# ML estimates (not first-principles results)

CaAl2Se2S2 in Cccm, no. 66 by ML-HSE06 → predicted VBM–CBM gap 4.17 eV
R-3c InBO3(10-11) on Fm-3m PbSe(100) by ML-r²SCAN+rVV10 with HSE06 band edges → E_v(InBO3) - E_v(PbSe) -3.28 eV
ZnTe (110) [F-43m] deposited on Zn3Mo2O9 (10-2) [P21/m] by ML-r²SCAN+rVV10 with HSE06 band edges → E_v(ZnTe) - E_v(Zn3Mo2O9) 2.37 eV
ZnAgSF in P4/nmm, no. 129 by ML-r²SCAN → static relative permittivity 17.6
Sc5Al2Mo3Pt12 in C2/m by ML-r²SCAN → elastic shear modulus 84 GPa
Ba7Sr5W4N16 in P21, no. 4, neutral N vacancy, μ_N at the N-rich limit by ML-r²SCAN → defect formation enthalpy ΔH_f 2.90 eV
BaFe4Bi12 in Im-3, no. 204 by ML-r²SCAN → ΔE_f 0.04 eV per atom
β-Al0.75In0.25GaO3–β-Al0.5In0.25Ga1.25O3 heterointerface, strained to β-Al0.5In0.5GaO3 (010) by an ML model of a dielectric-dependent hybrid + SOC (remark: this method failed a lab check) → E_v(β-Al0.75In0.25GaO3) - E_v(β-Al0.5In0.25Ga1.25O3) -0.08 eV